Output of a DFT surrogate for known or invented materials (not first-principles results):

With ML-r2SCAN+U+rVV10, we obtain for Cu5BaSi8O20(OH)4 (P1) a G of 32.9 GPa.